Surrogate-model predictions

ML-estimated HSE06 gives Bi occupying one Si site paired with the N_C substitutional defect at nearest-neighbour distance in 4H-SiC a defect-pair binding energy for Bi_Si(-1) + N_C(+1) → Bi_Si–N_C(0) of 1.36 eV.
ML-estimated HSE06 gives the nearest-neighbour configuration of C at an interstitial site and the P-on-As substitution in zinc-blende BAs a stabilization energy of the pair in P_As(0) + C_i(+2) → P_As–C_i(+2) of 0.53 eV.
surrogate HSE06 gives substitutional K on the Sr sublattice next to S substituting for O in tetragonal SrTiO3 a fixed-charge binding energy (q = +3) of 0.16 eV.
estimated HSE06 gives Ge on In's site next to Li on In's site in c-In2O3 a binding energy evaluated at the host's own trapped hole's level of -0.04 eV.
estimated HSE06 gives the Ba_B-V_N pair in h-BN a binding energy (positive if they attract) (Ba_B(-1) + v_N(0) → Ba_B–v_N(-1)) of 4.39 eV.
ML-predicted HSE06 predicts that the Nb_Mg-Mn_i pair in rock-salt MgO has a binding energy (Fermi level at mid-gap) of -0.11 eV.
ML-HSE06 predicts that Re replacing a W atom beside Nb replacing a W atom in 2H-WSe2 in P63/mmc has a binding energy for E_F pinned at the conduction band's bottom of -0.04 eV.
ML-predicted hybrid DFT (HSE06) gives a Re atom occupying a Hf lattice site complexed with interstitial vanadium in orthorhombic hafnium oxide in Pca21 a binding energy (positive if they attract) (Re_Hf(-1) + vanadium_i(0) → Re_Hf–vanadium_i(-1)) of 1.3 eV.
ML-HSE06 predicts that a Be_C substitution paired with Cl on the C site in diamond has a binding energy (positive if they attract) (Be_C(-1) + Cl_C(+3) → Be_C–Cl_C(+2)) of 5.02 eV.
ML-HSE06 gives the 1NN complex of the Zn-on-Ti substitution with the C_O substitutional defect in rutile TiO2 a binding energy in the neutral charge state of 4.78 eV.
estimated HSE06 gives substitutional Y on the Al sublattice next to an O vacancy in θ-Al2O3 a binding energy at E_F = the conduction band's bottom of 1.02 eV.
ML-estimated HSE06 predicts that Al on Si's site next to interstitial Li in β-Si3N4 in P63/m has an energy released by the reaction Al_Si(-1) + Li_i(-1) → Al_Si–Li_i(-2) of -0.27 eV.
ML-predicted HSE06 predicts that a complex of a H_i interstitial and an extra, interstitial oxygen atom in alpha-GaN has an energy lowering upon pairing, H_i(+1) + O_i(-2) → H_i–O_i(-1) of 2.1 eV.
ML-estimated HSE06 gives lutetium substituting for tungsten next to substitutional phosphorus on the sulfur sublattice in bulk 2H-WS2 a fixed-charge binding energy for Lu_W(-1) + P_S(-1) → Lu_W–P_S(-2) of -0.78 eV.
surrogate HSE06 gives a Be_Ga substitution paired with F on the O site in crystalline InGaZnO4, with Ga and Zn ordered in rows a binding energy (positive if they attract) (Fermi level at the conduction band's bottom) of 0.89 eV.
estimated HSE06 gives an extra Mn atom between lattice sites in the first coordination shell of Ge at a site normally held by Si in diamond cubic Si in Fd-3m a binding energy associated with Ge_Si(0) + Mn_i(0) → Ge_Si–Mn_i(0) of 0.02 eV.
surrogate HSE06 predicts that one Li atom in place of a host Ga atom and a single Te atom replacing As on neighbouring sites in ZB GaAs has an equilibrium binding energy at the conduction band's bottom of 0.98 eV.
ML-HSE06 predicts that a single Ag atom replacing Ga in the first coordination shell of substitutional C on the O site in β-Ga2O3 has a defect-pair binding energy for Ag_Ga(-1) + C_O(0) → Ag_Ga–C_O(-1) of 1.66 eV.
ML-estimated HSE06 gives the I_O-Sc_O pair in bixbyite Sc2O3 a defect-pair binding energy for I_O(+1) + Sc_O(+1) → I_O–Sc_O(+2) of 0.94 eV.
estimated HSE06 predicts that a complex of Ta on the Zr site and Ti on the Zr site in baddeleyite (ZrO2) has a neutral-state association energy of 1.14 eV.
estimated HSE06 predicts that a Pt atom occupying a Ge site next to interstitial F in diamond-cubic Ge in Fd-3m has a binding energy (attraction positive) for Pt_Ge(0) + F_i(+1) → Pt_Ge–F_i(+1) of 0.53 eV.
ML-predicted HSE06 gives Sc on Si's site next to a vacancy of O in orthorhombic Si2N2O a binding energy (positive if they attract) (between neutral defects) of 2.27 eV.
ML-predicted HSE06 predicts that C on La's site next to interstitial O in A-type La2O3 has a binding energy (Fermi level at the conduction band's bottom) of -0.59 eV.
surrogate HSE06 predicts that In in place of one Ge atom next to a H_i interstitial in rutile GeO2 has a binding energy with the Fermi level at the valence band's top of 0.26 eV.
surrogate HSE06 predicts that Ti on La's site next to Y on Al's site in rhombohedral LaAlO3 has a binding energy of the complex formed via Ti_La(-1) + Y_Al(0) → Ti_La–Y_Al(-1) of 0.4 eV.
ML-predicted HSE06 predicts that substitutional yttrium on the indium sublattice beside silver on the indium site in zinc-blende InP has a binding energy (positive if they attract) (Ag_In(-1) + Y_In(0) → Ag_In–Y_In(-1)) of 0.06 eV.
surrogate HSE06 gives B on Be's site next to I on O's site in wurtzite BeO a complex binding energy, B_Be(-1) + I_O(-1) → B_Be–I_O(-2) of 3.92 eV.
ML-HSE06 predicts that Sb occupying one Y site and a vacancy left by a missing O atom side by side in C-type Y2O3 has a binding energy (positive if they attract) (Sb_Y(0) + v_O(+1) → Sb_Y–v_O(+1)) of 0.86 eV.
surrogate HSE06 gives one Cl atom in an interstitial position as a nearest neighbour of Ge at a site normally held by Al in w-AlN an energy gain upon Ge_Al(+1) + Cl_i(0) → Ge_Al–Cl_i(+1) of 0.12 eV.
ML-estimated HSE06 gives Br substituting for P next to Cu in place of one Ga atom in zinc-blende GaP in F-43m a pair binding energy at total charge -1 of 1.35 eV.